Machine-learning estimates, not calculations

crystal & theory & work of separation [J/m²] \\
\hline
hexagonal WC(11$\bar{2}$0) deposited on tetragonal MnPt(110) & ML-predicted r²SCAN+rVV10 & 3.79 \\
hexagonal Ti$_{3}$AlC$_{2}$(0001) deposited on cubic ZrRh$_{3}$(111) & ML-predicted r²SCAN+rVV10 & 4.72 \\